- N2Pd4Y (R-3m, No. 166): ML-r²SCAN interband ε2 (2 eV) 10.3
- NiPd4 (P31m, No. 157): ML-r²SCAN interband ε2 (2 eV) 18.4
- Ca2MgAg5 (I4/mmm): ML-r²SCAN interband ε2 (2 eV) 8.6
- Ca3Cd12Co2Cr (P-3, No. 147): ML-r²SCAN interband ε2 (2 eV) 18.4
- Cu2Mo (Fmmm, No. 69): ML-r²SCAN interband ε2 (2 eV) 26.6
- Nb4NiSi (I422, No. 97): ML-r²SCAN interband ε2 (2 eV) 25.3
- AsEr3Rh2YZn15 (P1, No. 1): ML-r²SCAN interband ε2 (2 eV) 19.8
- Al8BiLa8Ni8Pd7 (R3m, No. 160): ML-r²SCAN interband ε2 (2 eV) 17.6